Machine-learning estimates, not calculations

## RbLaS₂(10-14) with a Ti₃Al(10-10) overlayer
surrogate r2SCAN+rVV10 results
remark: this method failed a lab check: work of separation
interface separation energy: 1.6 J/m2